- SbSe2 (C2/m, No. 12), O at the Se position (O_{Se}), in the growth limit that most favours this defect: ML-r2SCAN+rVV10 with HSE06 band edges (remark: further charges may be stable) defect formation energy E^f for a mid-gap Fermi level 0.73 eV
- La7ScS6O4 (P4mm, No. 99): ML-DFT (r2SCAN) plasma energy 2.54 eV
- Pt8Sn(0 0 1) surface (I4/mmm, No. 139): ML-DFT (r2SCAN) γ_surf 1.74 J m⁻²
- CuHg3S4(1 0 2) surface (I-42m, No. 121): ML-RPBE ΔE_H (RPBE) -0.37 eV
- Ag2TiTeSe6 (R3, No. 146): ML-hybrid DFT (HSE06) optical dielectric constant 14.4
- Gd3Cu3Ga4 (I-43d, No. 220): ML-r2SCAN+rVV10 shear modulus 45.8 GPa
- BaSr2Sb2 (P-3m1), Ba on Sr's site: ML-r2SCAN+rVV10 with HSE06 band edges (remark: further charges may be stable) trap level E_t − E_v (+1/0) 0.01 eV
- amorphous W56Al28Ni16: ML-DFT (r2SCAN) (remark: a learned potential made the glass; the modulus is about 15% above a fully relaxed glass's) elastic modulus 190 GPa